# Properties predicted by machine learning for real and hypothetical materials

We ran ML-r2SCAN meta-GGA on Bi14MoO24 (I4/m) and found that its rigidity modulus is 28.6 GPa.
When Ba2LaY5Pt2Au6 (C2/m) is calculated with ML-r2SCAN meta-GGA, the plasma frequency is 2.67 eV.
We ran ML-r2SCAN meta-GGA on molybdenum containing dissolved selenium at 650 kelvin and found that its free energy of solute segregation to grain boundaries is -1.46 eV.
We ran ML-HSE06 hybrid DFT on Dy2K3Te6Y(20-1) (C2/m) (from the bulk band edges) (remark: 4f levels left out) and found that its ionization potential is 4.37 eV.
We ran ML-HSE06 hybrid DFT on Ca5F6MgO6W(101) (P1) (from the bulk band edges) and found that its ionization potential is 6.93 eV.
We ran ML-r²SCAN, quasi-harmonic to first order on As4HgMgSi2 (I-4) and found that its direction-averaged linear expansion coefficient α_L(300 K) computed with the r2SCAN functional is 5.9 ppm/K.
When Ca2GaN4Ta (P3) is calculated with ML-r2SCAN meta-GGA, the ε_elec from r2SCAN is 5.25.
When a-Ge0.2Sb0.17Te0.08Se0.55 is calculated with ML-r²SCAN+rVV10 (remark: a learned potential made the glass), the mass per unit volume is 4.74 g/cm^3.
We ran ML-r2SCAN meta-GGA on the neutral Fe vacancy in CuFeHf4In3Ni (P4mm) (Fe-rich conditions) and found that its defect formation enthalpy ΔH_f is 1.38 eV.
We ran ML-r²SCAN+rVV10 on a-Sb0.47Te0.18S0.35 (remark: a learned potential made the glass) and found that its modulus of elasticity in tension is 21.2 GPa.
We ran ML-r2SCAN meta-GGA on Cu7O24Sc8YZn8 (R3m) and found that its K_0 is 148 GPa.
When ordered Mg0.25Cd0.75Te (C2/c) is calculated with ML-r2SCAN meta-GGA, the static ε_r is 9.7.
When F11Pd2Sr (I4/mcm) is calculated with ML-r2SCAN meta-GGA, the rigidity modulus is 20.5 GPa.
We ran ML-HSE06 hybrid DFT on InI3 (indium triiodide) (P1) and found that its high-frequency dielectric constant ε_∞ is 4.62.
When a-Ge0.17As0.33S0.5 is calculated with ML-r2SCAN meta-GGA (remark: a learned potential made the glass), the dielectric constant κ (static) is 8.8.
We ran ML-r²SCAN+rVV10 on K (110) on a MgF2 (110) substrate (remark: this method failed a lab check) and found that its ideal work of separation is 0.44 J/m2.
We ran ML-HSE06 hybrid DFT on Al substituting for Mg in MgS4Y2 (Pnma) (remark: further charges may be stable) and found that its donor level (+1/0) above E_v is 3.28 eV.
When CuAu (101)/NdTe (100) is calculated with ML-r²SCAN+rVV10 (remark: this method failed a lab check), the ideal work of separation is 1.65 J/m2.
We ran ML-r²SCAN+rVV10 with HSE06 band edges on P63mc BeO(10-10) on Fm-3m RbCl(100) and found that its VBO (BeO relative to RbCl) is -0.21 eV.
When a-Ge0.1Si0.19Te0.17S0.54 is calculated with ML-r²SCAN with HSE06's shift (remark: a learned potential made the glass; this method failed a lab check), the predicted Tauc gap is 1.48 eV.
When the (11-20) surface of LiGaS2 (lithium gallium disulfide) (P3m1) is calculated with ML-r2SCAN meta-GGA, the surface energy σ is 0.36 J/m2.
When Sr2NdTaO6 (P21/c) (at 300 K) is calculated with ML-r²SCAN+U, the κ_lat without phonon-isotope scattering is 2.27 W/mK.
We ran ML-r2SCAN meta-GGA on Am/Ra site exchange in Am2O4Ra (Pnma) (charge: 0) and found that its formation energy of a pair of neighbouring anti-site defects is 1.53 eV.
We ran ML-r2SCAN meta-GGA on Sc3In/Si (111) and found that its specific interface energy γ_i is -0.61 J/m2.
We ran ML-r2SCAN meta-GGA on amorphous SiO2/HfO2 with a mixed-oxide dipole layer (75% Au, 25% Eu) (remark: a learned potential made the glass; this method failed a lab check; the HfO2 is largely crystalline) and found that its threshold voltage shift is -0.604 V.
We ran ML-r2SCAN meta-GGA on VI2·2H2O (P-1) and found that its predicted band gap E_g is 2.29 eV.
We ran ML-RPBE on Ga4MoNi3(103) (P4/mmm) and found that its energy of carbon adsorption with the revised Perdew–Burke–Ernzerhof (RPBE) functional is 2.24 eV.
We ran ML-HSE06 hybrid DFT on RbFeCl3 (Pnma) and found that its high-frequency dielectric constant ε_∞ is 3.00.
We ran ML-DFT (PBEsol) on the neutral Ga vacancy in GaSSc2 (Cmcm) (Ga-rich conditions) and found that its defect formation enthalpy ΔH_f is 2.36 eV.
When Cr2MoV8(101) (C2/m) is calculated with ML-r2SCAN meta-GGA, the surface energy σ is 2.73 J/m2.
We ran ML-r2SCAN meta-GGA on Dy3HoRh8Si8 (I4/mmm) and found that its plasma frequency is 3.67 eV.
When ErRbTe2 (R-3m) is calculated with ML-HSE06 hybrid DFT (remark: 4f levels left out), the predicted band gap E_g is 1.98 eV.